Task: estimate the ML-r²SCAN+rVV10 result for BiCdPSe [P3m1, no. 156].
Answer: B0 55 GPa

Q: What does ML-r2SCAN give for VFeRuAl [P-3m1, no. 164]?
A: The enthalpy of formation is -0.39 eV atom⁻¹.

Q: What does ML-r²SCAN with HSE06 band edges give for the triiron silicide/α-Ga₂O₃(0001) metal-semiconductor junction (remark: this method failed a lab check)?
A: The Schottky barrier to the conduction band is 0.70 eV.

Q: What does ML-HSE06 give for a Ni dopant on a Mg site in schafarzikite-type MgSb₂O₄ (remark: further charges may be stable)?
A: The ε(+1/0) − Ev is 0.31 eV.

Q: What does ML-r²SCAN+U and HSE06 give for YBi₃Mn₄O₁₄ [R32, no. 155]?
A: The ε_inf is 7.55.

Task: estimate the ML-r2SCAN result for Ga₃AlN₄ [P-43m, no. 215].
Answer: static dielectric constant 9.3

Q: What does ML-HSE06 + SOC give for In0.9375Ga0.0625As0.625P0.375/InP on InP(110) (remark: this method failed a lab check)?
A: The conduction band offset Ec(second layer) − Ec(first layer) is 0.24 eV.

Task: estimate the ML-HSE06 result for F vacancy in RaZn2F6 [I4/mmm] (remark: further charges may be stable).
Answer: ε(0/−1) − Ev 5.47 eV

Q: What does ML-r²SCAN+rVV10 give for CsTlBrCl [Cmcm, no. 63]?
A: The B0 is 16.6 GPa.

Q: What does ML-HSE06 give for the (010) surface of Y3Sc2Te4AsS12O6 [Cmcm] (from the bulk band edges)?
A: The IP is 6.18 eV.

Q: What does an ML model of a dielectric-dependent hybrid + SOC give for YInO3/BaTiO3 on Ba0.5Pb0.5TiO3(001) (remark: this method failed a lab check)?
A: The valence band offset Ev(first layer) − Ev(second layer) is -0.18 eV.

Q: What does ML-r2SCAN give for SrZn₄Ga₄ [P4₂/nmc, no. 137]?
A: The modulus of elasticity in shear is 32.8 GPa.

Task: estimate the ML-r²SCAN+rVV10 result for the (100) surface of K2RhNb2O7 [Cmcm].
Answer: γ_surf 0.66 J m⁻²

Q: What does ML-r²SCAN+rVV10 give for SnHfAs₂ [R3m, no. 160]?
A: The enthalpy of formation is -0.58 eV atom⁻¹.

Q: What does ML-r2SCAN give for trineptunium octoxide [Pm, no. 6] (temperature: 300)?
A: The isotropic average of the lattice thermal conductivity tensor at 300 K without isotopic disorder (phonon Boltzmann equation, r2SCAN meta-GGA) is 3.8 W/m-K.

Q: What does ML-r2SCAN give for melt-quenched amorphous Si₈₇P₁₃ (mass density 2.248 g cm⁻³) (remark: a learned potential made the glass)?
A: The static dielectric constant ε0 is 15.9.